Neural-network predictions for materials that may not exist (not calculations):

ML-r2SCAN+rVV10 with HSE06 band edges run on BaTiF6 (11-20) (R-3m) on SrSi6N8 (100) (Imm2) finished: barrier height for holes going from BaTiF6 to SrSi6N8 = -4.33 eV